Surrogate-model predictions

surrogate HSE06 run on Al2O3 (R-3c), I migration by the vacancy mechanism, corundum, on O's site, paired with a vacancy of O, charge +1 finished: migration barrier = 4.9 eV
surrogate r²SCAN run on Sc2O3 (Ia-3, no. 206), migration of the S_O–V_O pair, bixbyite, charge state +2 finished: migration barrier = 1.98 eV
ML-r²SCAN run on Si (Fd-3m), vanadium migration by the vacancy mechanism, diamond-cubic, on Si's site, paired with a vacancy of Si, charge -1 finished: migration barrier = 1.77 eV
surrogate r²SCAN run on TiO2 (P42/mnm), Y migration by the interstitial mechanism, rutile, charge +3 finished: migration barrier = 1.41 eV
ML-r²SCAN run on Ge (Fd-3m, no. 227), Hf_i migration, diamond-cubic, charge state +4 finished: migration barrier = 1.43 eV
ML-predicted HSE06 run on YOF (R-3m), Cr migration by the interstitial mechanism, rhombohedral, charge +1 finished: migration barrier = 1.48 eV
surrogate r²SCAN run on HfO2 (Pca2_1, no. 29), Ru_i migration, polar orthorhombic, charge state 0 finished: migration barrier = 1.97 eV
ML-predicted HSE06 run on SiC (F-43m, no. 216), migration of the Cl_C–V_C pair, 3C, charge state +1 finished: migration barrier = 4.35 eV
estimated r²SCAN run on ZnO (P63mc), Al migration by the interstitial mechanism, wurtzite, charge +1 finished: migration barrier = 1.09 eV